Task: estimate the ML-r²SCAN result for Gd₄Si₃ (I4̄3d).
Answer: ħω_p 0.69 eV

Q: What does ML-r²SCAN give for CoNb₄V (P4/mmm)?
A: The ħω_p is 4.86 eV.

Q: What does ML-r²SCAN give for HfTiSnC (P6̄m2)?
A: The ħω_p is 4.64 eV.

Task: estimate the ML-r²SCAN+rVV10 result for Sc2AgGe3As10Pt2 (P4/mmm).
Answer: ħω_p 3.47 eV

Task: estimate the ML-r²SCAN result for Ta₂Ir₂Zn (Immm).
Answer: ħω_p 5.02 eV

Task: estimate the ML-r²SCAN result for Li₃Zn₁₃ (Amm2).
Answer: ħω_p 7.16 eV

Q: What does ML-r²SCAN give for SrMg₁₁Pd (C2/m)?
A: The ħω_p is 4.74 eV.

Q: What does ML-r²SCAN give for Ta₃Ti₆Nb₆Zn₄Cu₈ (Fm3̄)?
A: The ħω_p is 1.97 eV.